Surrogate-model predictions

[surrogate HSE06 hybrid DFT] InGaZnO4 in P2/m, Se-Hf pair (Se_{O}–Hf_{Zn}), ordered arrangement of the alloy atoms: pairing energy (neutral pair from neutral constituents, energy released on pairing) = -0.1 eV
[ML-predicted HSE06 hybrid DFT] alpha-quartz SiO2, N-Te pair (N_{i}–Te_{O}): pairing energy (neutral pair from neutral constituents, energy released on pairing) = 0.95 eV
[estimated HSE06 hybrid DFT] diamond-cubic Ge in Fd-3m, Bi on Ge's site next to interstitial Li: pairing energy (neutral pair from neutral constituents, energy released on pairing) = 0.06 eV
[ML-predicted HSE06 hybrid DFT] molybdenite (MoS2) in P63/mmc, Sr-N pair (Sr_{Mo}–N_{S}): pairing energy (p-type limit, EF = Ev, energy released on pairing) = 0.94 eV
[ML-estimated HSE06 hybrid DFT] m-ZrO2, Ti-In pair (Ti_{Zr}–In_{Zr}): pairing energy (neutral pair from neutral constituents, energy released on pairing) = 0.22 eV
[estimated HSE06 hybrid DFT] wurtzite ZnO in P63mc, complex of an O-site vacancy and Zn-site K: pairing energy (neutral pair from neutral constituents, energy released on pairing) = 2.88 eV
[ML-predicted HSE06 hybrid DFT] HfZrO4 in Pc, Ta-Re pair (Ta_{Hf}–Re_{Hf}), ordered arrangement of the alloy atoms: pairing energy ((Re_{Hf}–Ta_{Hf}) (q = +4) formed from Re_{Hf} (q = +3) + Ta_{Hf} (q = +1), energy released on pairing) = -0.12 eV
[surrogate HSE06 hybrid DFT] 2H-WSe2, Cu-C pair (Cu_{W}–C_{Se}): pairing energy ((C_{Se}–Cu_{W}) (q = -1) formed from C_{Se} (q = 0) + Cu_{W} (q = -1), energy released on pairing) = 0.55 eV